Estimates, from a fitted model

It is known that NaP₀.₁Si₀.₉ has an ML-estimated static dielectric constant of 13.